| Crystal | Functional | Remark | Volumetric mass density [g cm⁻³] |
|---|---|---|---|
| amorphous In36Al33Zn20Mg11 oxide | ML-r2SCAN+rVV10 | a learned potential made the glass | 5.09 |
| Y-Si-O-N glass (cation ratio Y:Si = 81:19, N/(N+O) = 0.43) | ML-r2SCAN+rVV10 | a learned potential made the glass | 4.81 |
| As–Se–S glass (11 at.% As, 58 at.% Se and 31 at.% S) | ML-r2SCAN+rVV10 | a learned potential made the glass | 3.58 |
| Ge–Te–S glass (35 at.% Ge, 19 at.% Te and 46 at.% S) | ML-r2SCAN+rVV10 | a learned potential made the glass | 3.69 |
| Co–Si–B glass (37 at.% Co, 46 at.% Si and 17 at.% B) | ML-r2SCAN | a learned potential made the glass | 5.66 |
| non-crystalline Y–Ba (69 at.% Y and 31 at.% Ba) | ML-r2SCAN | a learned potential made the glass | 4.41 |
| TiLaZrOx glass (Ti:La:Zr = 48:28:24) | ML-r2SCAN+rVV10 | a learned potential made the glass | 5.10 |
| Sn–In–Ga–Se glass (11 at.% Sn, 7 at.% In, 4 at.% Ga and 78 at.% Se) | ML-r2SCAN+rVV10 | a learned potential made the glass | 4.80 |